Machine-learning estimates, not calculations

Migration of the Cl interstitial in diamond-cubic Si (q = -1) was studied in surrogate HSE, where its migration barrier equals 1.25 eV.
Within surrogate HSE, vacancy-mediated Bi diffusion on the Si sublattice in 3C-SiC (q = +1) is found to have a migration barrier of 6.96 eV.